Q: What does ML-r2SCAN with HSE06's shift give for amorphous tantalum silicon hafnium oxide (Ta0.49Si0.38Hf0.13O2.245) (remark: a learned potential made the glass; this method failed a lab check)?
A: The predicted Tauc band gap is 5.03 eV.

Q: What does ML-r2SCAN meta-GGA give for Ca6Al6ZnPd (C2/m)?
A: The predicted band gap is 0.00 eV.

Q: What does ML-r2SCAN with HSE06's shift give for amorphous Zr47La26Ga19Ni8 oxide (remark: a learned potential made the glass; this method failed a lab check)?
A: The predicted Tauc band gap is 4.88 eV.

Q: What does ML-r2SCAN with HSE06 band edges give for V5Si3 on N-terminated diamond(001) (remark: this method failed a lab check)?
A: The E_c − E_F at the interface is 3.30 eV.

Task: estimate the ML-r2SCAN meta-GGA result for Mg3GeW6O16 (R-3).
Answer: average lattice thermal conductivity κ_L at room temperature without isotope scattering (Boltzmann transport equation, r2SCAN) 8.6 W/m·K

Q: What does ML-r2SCAN meta-GGA give for PdRhPtSn (F-43m)?
A: The Drude plasma energy ħΩ_p is 4.62 eV.

Q: What does ML-r2SCAN+rVV10 give for a-As-Se-In-Ga (27 at.% Se, 17 at.% In and 15 at.% Ga, balance As) (remark: a learned potential made the glass)?
A: The density is 5.32 g/cc.

Task: estimate the ML model of the study of adsorption in HSE06+D4 (starting from r2SCAN's structures) result for the Hg3Sb2O6 (010) surface (P-1).
Answer: H* adsorption energy ΔE_ads (hybrid DFT, HSE06+D4) 0.10 eV

Task: estimate the ML-r2SCAN with HSE06 band edges result for Rh on Ca's site in Ca2Ta2O7 (C2/m) (in the growth that favours it most) (remark: further charges may be stable).
Answer: ΔH_f (E_F = E_VBM + E_g/2) 1.55 eV

Q: What does ML-r2SCAN meta-GGA give for Sc13Sn2 (P-1)?
A: The formation energy is -0.20 eV per atom.

Q: What does ML-r2SCAN meta-GGA give for LaNi2Si2 (I4/mmm)?
A: The resistivity ρ at 300 K is 25.6 uOhm cm.

Task: estimate the ML-r2SCAN meta-GGA result for the crystalline W3Ag/a-HfO2 interface, with 2 interfacial O atoms per nm² (remark: a learned potential made the glass; this method failed a lab check).
Answer: gate electrode EWF 4.17 eV

Q: What does ML-r2SCAN meta-GGA give for the Mg3Sn3IrRu (21-31) surface (P-62m)?
A: The E_surf is 1.07 J/m^2.

Q: What does ML-r2SCAN and HSE06 give for calcium peroxide (Pnnm)?
A: The static dielectric constant is 7.8.

Task: estimate the ML-r2SCAN meta-GGA result for diamond (001) contacted by ScGe.
Answer: interfacial energy 3.12 J/m^2

Q: What does ML-r2SCAN0 give for La2MgPdO6 (R-3)?
A: The static dielectric constant is 21.7.